Estimated by a model fitted to DFT

{"formula": "P-62m Pt2Ge(10-10) on Fm-3m Ag(110)", "xc": "ML-predicted r2SCAN+rVV10", "work of separation W_sep [J/m²]": 2.41}
{"formula": "I41/amd Sn(100) on Pm-3m Sc3InN(110)", "xc": "ML-predicted r2SCAN+rVV10", "work of separation W_sep [J/m²]": 1.95}
{"formula": "P6₃mc ZnO (0001)A on a F4̄3m SiC (111)B substrate", "xc": "ML-predicted r2SCAN+rVV10", "work of separation W_sep [J/m²]": 5.83}
{"formula": "MoO₃ (100)–Li (110) interface", "xc": "ML-predicted r2SCAN+rVV10", "remark": "this method failed a lab check: a work of adhesion's change between two substrates", "work of separation W_sep [J/m²]": 4.1}
{"formula": "R-3c LaAlO3(11-20) on Pnma GeSe(001)", "xc": "ML-predicted r2SCAN+rVV10", "work of separation W_sep [J/m²]": 0.65}
{"formula": "P3̄m1 CaCd₂Sb₂ (0001) on a R3̄m Th₃N₄ (0001) substrate", "xc": "ML-predicted r2SCAN+rVV10", "work of separation W_sep [J/m²]": 0.94}
{"formula": "Pbam Ru5Si3(010) on P41212 MgAs4(101)", "xc": "ML-predicted r2SCAN+rVV10", "remark": "this method failed a lab check: work of separation", "work of separation W_sep [J/m²]": 1.79}
{"formula": "Pnna SnWO₄ (010) on a Pnma YScO₃ (110) substrate", "xc": "ML-predicted r2SCAN+rVV10", "work of separation W_sep [J/m²]": 1.18}